Estimates for ideal, clean interfaces

formula & functional & remark & separation work [J m⁻²] \\
\hline
hexagonal Ta$_{4}$AlC$_{3}$(0001)/tetragonal CuInS$_{2}$(101) stack & ML-r2SCAN+rVV10 & this method failed a lab check: work of separation & 2.68 \\
P4/mmm TiAl(101) on P4/mbm Hf3Ge2(110) & ML-r2SCAN+rVV10 & - & 3.59 \\